Surrogate-model predictions

orthorhombic Y4C5(100)/monoclinic MnPS3(001) junction / surrogate r2SCAN+rVV10 (remark: this method failed a lab check: work of separation) / work of separation: 1.19 J/m²